Estimates for ideal, clean interfaces

1. cubic RbMnF3(100)/cubic perovskite RbGeI3(100) interface: estimated r2SCAN+rVV10 W_sep 0.39 J m⁻²
2. hexagonal Re(0001)/orthorhombic NiSi(011) interface: estimated r2SCAN+rVV10 W_sep 4.03 J m⁻²
3. Pa-3 RuTe2(110) on F-43m GaN(110): estimated r2SCAN+rVV10 W_sep 0.94 J m⁻²
4. cubic NbO(100)/cubic BP(110) interface: estimated r2SCAN+rVV10 (remark: this method failed a lab check: work of separation) W_sep 2.88 J m⁻²
5. hexagonal Co(0001)/cubic Laves phase YPt2(111) interface: estimated r2SCAN+rVV10 W_sep 3.32 J m⁻²
6. L12 NbRh3(100)/rhombohedral As(0001) interface: estimated r2SCAN+rVV10 W_sep 2.57 J m⁻²
7. MAX-phase Ti2GaN(0001)/monoclinic LaNbO4(110) interface: estimated r2SCAN+rVV10 (remark: this method failed a lab check: work of separation) W_sep 1.21 J m⁻²
8. hexagonal Tc(0001)/orthorhombic Fe3Al2Si4(010) interface: estimated r2SCAN+rVV10 W_sep 3.98 J m⁻²